Surrogate-model predictions

NbAs(101) on a CaCd₂Sb₂(0001) substrate was studied in ML-predicted r2SCAN+rVV10 (remark: this method failed a lab check: work of separation), where its work of separation equals 1.16 J/m². Ta₂Se(001) on a KO(111) substrate was studied in ML-predicted r2SCAN+rVV10 (remark: this method failed a lab check: work of separation), where its work of separation equals 0.3 J/m².